compound & space group & system & theory & remark & result \\
\hline
Ca2AsI & #166 & Te_I & an ML model of the study of a defect (r²SCAN, against HSE06's band edges) & further charges may be stable & ΔEf of the defect at midgap under optimal growth conditions for its formation 0.0 eV \\
Ag3AsSe4 & #31 & Ge_As, in the growth that favours it most & ML-r²SCAN+rVV10 with HSE06 band edges & further charges may be stable & defect formation energy with EF halfway between the VBM and CBM 0.3 eV \\